Estimates from a network trained on simulations (not calculations)

Q: What does ML-r²SCAN+rVV10 give for tetragonal SrMoO4(001) on hexagonal ZnTe(0001)A?
A: The interfacial dipole is -1.01 eV.

Q: What does ML-r²SCAN+rVV10 give for orthorhombic SrZrO3(010) on rhombohedral RbHoSe2(10-14)?
A: The interfacial dipole is -0.81 eV.

Q: What does ML-r²SCAN+rVV10 give for Fd-3m C(100) on R-3c IrF3(10-14)?
A: The interfacial dipole is -1.67 eV.

Q: What does ML-r²SCAN+rVV10 give for trigonal BaMg2Sb2(0001) on tetragonal NaMgAs(001)?
A: The interfacial dipole is 1.33 eV.

Q: What does ML-r²SCAN+rVV10 give for tetragonal BaNb7O9(001) on PbFCl-type BaHBr(001), coincidence cell 2?
A: The interfacial dipole is -0.32 eV.

Q: What does ML-r²SCAN+rVV10 give for Fm-3m CaF2(110) on P213 RuGe(110)?
A: The interfacial dipole is -1.74 eV.

Task: estimate the ML-r²SCAN+rVV10 result for Fm-3m Xe(111) on Pmn21 Cu2CdSiSe4(010).
Answer: interfacial dipole -0.15 eV

Task: estimate the ML-r²SCAN+rVV10 result for cubic CaF2(111) on cubic LiI(110).
Answer: interfacial dipole -0.93 eV

Q: What does ML-r²SCAN+rVV10 give for Fd-3m La2Zr2O7(110) on P-43m Cu3TaSe4(100)?
A: The interfacial dipole is -0.46 eV.

Q: What does ML-r²SCAN+rVV10 give for tetragonal BiOCl(001) on tetragonal InPS4(100)?
A: The interfacial dipole is 0.05 eV.

Q: What does ML-r²SCAN+rVV10 give for cubic Si(100) on tetragonal BaO2(001), coincidence cell 2?
A: The interfacial dipole is 0.55 eV.

Task: estimate the ML-r²SCAN+rVV10 result for hexagonal WS2(0001) on rhombohedral RbErS2(0001), coincidence cell 2.
Answer: interfacial dipole 2.52 eV

Task: estimate the ML-r²SCAN+rVV10 result for P-3m1 BaMg2Bi2(10-11) on C2/c Li3TaO4(010).
Answer: interfacial dipole 0.85 eV

Q: What does ML-r²SCAN+rVV10 give for kesterite Cu2ZnGeTe4(001) on InSe(0001) (P6_3/mmc), coincidence cell 2?
A: The interfacial dipole is 0.30 eV.

Q: What does ML-r²SCAN+rVV10 give for I41/a CaZnF4(001) on P63mc ZnO(10-10)?
A: The interfacial dipole is 0.38 eV.

Q: What does ML-r²SCAN+rVV10 give for cubic ThN(111) on orthorhombic KNbO3(010), coincidence cell 2?
A: The interfacial dipole is -0.65 eV.